Approximate values: calculated results with some random noise added.

Here the E_seg (bulk → site) for As for Si in plane 2 (site 1, with 4 Si as neighbours) at a contact of amorphous Ti0.33Si0.67 on Si, sample 1 is given by approximate r²SCAN (VASP, relaxed) as -0.43 eV.
The valence band offset ΔE_v (positive if lower in PtSeTe) for the 2D heterostructure PtSeTe/SnS (remark: this method failed a lab check: barrier for holes), according to approximate r²SCAN+rVV10 with HSE06 band edges, is about -0.33 eV.
Approximate HSE puts the binding energy of the complex (neutral defects, positive = bound) for the Cᵢ–Sn_C complex in cubic diamond (C) (remark: Sn_C–C_i(0) may not be converged) at about 2.07 eV.
We consider substitutional P on the N site at the AlN/GaN(0001) interface (2.85×10¹⁴ per cm²), for which the approximate HSE dopant energy at the interface relative to that in bulk GaN is about 0.02 eV.
The value we adopt for the approximate r²SCAN+rVV10 with HSE06 band edges valence band offset ΔE_v (positive if lower in LiB₃O₅) of Gd₂Sn₂O₇(110) on top of LiB₃O₅(100) (remark: 4f levels left out) is 0.18 eV.
